ML-r2SCAN+rVV10 predicts that 2L-MgBr2 (remark: this method failed a lab check) has an interlayer separation energy of 0.175 J/m^2.
ML-r2SCAN+rVV10 gives 2L-HgBr2 (remark: this method failed a lab check) an interlayer separation energy of 0.234 J/m^2.
ML-r2SCAN+rVV10 predicts that 2L-HfRuS4 (remark: this method failed a lab check) has an interlayer separation energy of 0.326 J/m^2.
ML-r2SCAN+rVV10 predicts that 2L-ReTeS (remark: this method failed a lab check) has an interlayer separation energy of 0.334 J/m^2.
ML-r2SCAN+rVV10 gives 2L-La2S3 (remark: this method failed a lab check) an interlayer separation energy of 0.333 J/m^2.
ML-r2SCAN+rVV10 predicts that 2L-AgS (remark: this method failed a lab check) has an interlayer separation energy of 0.379 J/m^2.
ML-r2SCAN+rVV10 gives 2L-NaTaCl6 (remark: this method failed a lab check) an interlayer separation energy of 0.217 J/m^2.
ML-r2SCAN+rVV10 predicts that bilayer TaNi2Pt2 (remark: this method failed a lab check) has an interlayer separation energy of 0.408 J/m^2.
ML-r2SCAN+rVV10 predicts that bilayer AlSiSe3 (remark: this method failed a lab check) has an interlayer separation energy of 0.246 J/m^2.
ML-r2SCAN+rVV10 predicts that 2L-NbCrSe5 (remark: this method failed a lab check) has an interlayer separation energy of 0.411 J/m^2.
ML-r2SCAN+rVV10 predicts that 2L-GeP2S6 (remark: this method failed a lab check) has an interlayer separation energy of 0.259 J/m^2.
ML-r2SCAN+rVV10 predicts that bilayer TaPd2Te2 (remark: this method failed a lab check) has an interlayer separation energy of 0.374 J/m^2.
ML-r2SCAN+rVV10 gives 2L-Sr2FeO3Br (remark: this method failed a lab check) an interlayer separation energy of 0.324 J/m^2.
ML-r2SCAN+rVV10 gives 2L-HfNBr (remark: this method failed a lab check) an interlayer separation energy of 0.254 J/m^2.
ML-r2SCAN+rVV10 predicts that the Ti2SAs2 homobilayer (parent space group 166) (remark: this method failed a lab check) has an interlayer separation energy of 0.412 J/m^2.